Machine-learning estimates, not calculations

When the tetragonal Fe₂B(101)/body-centered cubic Ra(100) interface is calculated with ML-predicted r²SCAN+rVV10, the work of separation is 1.58 J/m².
When P63/mmc Co(10-11) on I4/mmm La2O2Te(103) is calculated with ML-predicted r²SCAN+rVV10 (remark: this method failed a lab check: work of separation), the work of separation is 1.54 J/m².
When Im-3m Mo(110) on Pm-3m CsBr(110) is calculated with ML-predicted r²SCAN+rVV10 (remark: this method failed a lab check: work of separation), the work of separation is 0.53 J/m².
We ran ML-predicted r²SCAN+rVV10 on the Cd(0001)/Zr-terminated aluminium diboride-type ZrB₂(0001) interface (remark: this method has passed no lab check, and failed one on pairs that react) and found that its work of separation is 2.79 J/m².